1. NaSnO(PO4) (C2/c): ML-DFT-r2SCAN hole effective mass 3 m_e
2. Ca2LiAgBr3Cl3(11-20) surface (R3): ML-r2SCAN+rVV10 surface energy 0.4 J/m2